{"formula": "NaHf6O2(CN2)3F15", "sg": "P-6m2", "xc": "ML-r²SCAN shifted to the HSE06 gap", "refractive index at long wavelengths": 1.72}
{"formula": "tetragonal LaCa₂Sb₅", "sg": "#139", "xc": "ML-r²SCAN+rVV10", "width of hyperbolic range [eV]": 0.002}
{"formula": "Ag(001) on Li-ended LiAlO2(101) (γ-LiAlO2 structure)", "xc": "ML-r²SCAN+rVV10", "remark": "this method failed a lab check", "contact angle [degrees]": 125}
{"formula": "trigonal Mo₈CsN₁₁", "sg": "#164", "xc": "ML-r2SCAN", "cohesive energy [eV/atom]": 5.40}
{"formula": "RbCdInF6", "sg": "P-31c", "xc": "ML-r2SCAN", "electron mass (in the ab plane) [m_e]": 0.61}
{"formula": "monoclinic Nb₂ZrCaO₈", "sg": "#3", "xc": "ML-r2SCAN", "largest clamped film e31f [C/m²]": 1.48}
{"formula": "monoclinic InCrI₄", "sg": "#7", "case": "calculated at 300 K", "xc": "ML-r²SCAN+U", "lattice thermal diffusivity [mm²/s]": 0.386}
{"formula": "monoclinic Zr₄Se₃S₂", "sg": "#12", "xc": "ML-r2SCAN", "elastic constant (C66) [GPa]": 46.3}
{"formula": "monoclinic Al₂MnNiBe₂O₈", "sg": "#9", "xc": "ML-r²SCAN+U shifted to the HSE06 gap", "refractive index at long wavelengths": 2.02}
{"formula": "monoclinic K₂RbCsSb₂O₅", "sg": "#8", "xc": "ML-r2SCAN", "distance to the next valence band [eV]": 0.493}
{"formula": "triclinic SbBSeS₃", "sg": "#1", "xc": "ML-r²SCAN+rVV10", "net moment [μB/atom]": 0.000}
{"formula": "tetragonal Bi₂Ni₂ZrMg", "sg": "#122", "xc": "ML-r2SCAN", "vibrational free energy (200 K) [meV/atom]": 4.5}